Crystal, Symmetry, Case, Functional, Result
MoGeSb, P4/nmm, (001) slab, ML-r²SCAN, r²SCAN adsorption energy of F 0.05 eV
α-UB2C, -, (210) slab, an ML model of the study of adsorption in HSE06 (starting from r2SCAN+rVV10's structures), adsorption energy E_ads of H at the HSE06 level -0.74 eV
TiTa3Nb6, P2_1/m, (100) slab, ML-r²SCAN, r²SCAN adsorption energy of F -2.50 eV
CuRhO2, R-3m, (0001) surface, an ML model of the study of adsorption in HSE06+D4 (starting from r2SCAN's structures), E_ads of CO (HSE06+D4) -2.10 eV
Pt3Bi5Se, P31m, (2-1-13) slab, ML-RPBE, energy of adsorption of OH (GGA-RPBE) 0.45 eV
LaCo2B2, I4/mmm, (001) surface, ML-RPBE, E_ads(N) from RPBE -1.28 eV
YPdZn, Pnma, (101) surface, ML-RPBE, energy of adsorption of CH3 (GGA-RPBE) 0.58 eV
BeGa2Te4, I-42m, (100) slab, ML-r²SCAN, r²SCAN adsorption energy of H 0.68 eV
Li5(SnN2)3, Im-3m, (100) slab, ML-r²SCAN, r²SCAN adsorption energy of H -1.78 eV
ScGaO3, Pbcn, (100) surface, an ML model of the study of adsorption in HSE06 (starting from r2SCAN's structures), adsorption energy E_ads of F at the HSE06 level 1.47 eV
ZnAlON, Pmn21, (210) surface, an ML model of the study of adsorption in HSE06+D4 (starting from r2SCAN+rVV10's structures), E_ads of CO (HSE06+D4) -1.12 eV
Sr2NbPd, P4/mmm, (001) surface, ML-RPBE, E_ads(H) from RPBE -0.49 eV
Mg11MnAl2Pt10, P3, (01-11) slab, ML-r²SCAN, r²SCAN adsorption energy of O -1.15 eV
RbCr5Te8, C2/m, (001) surface, ML-r²SCAN, r²SCAN adsorption energy of Cl -0.91 eV
Mg2InSb2AsSe, C2/c, (010) slab, ML-r²SCAN, r²SCAN adsorption energy of C 4.27 eV
Rh3IrO6, R3, (01-15) surface, ML-RPBE, energy of adsorption of OOH (GGA-RPBE) 3.08 eV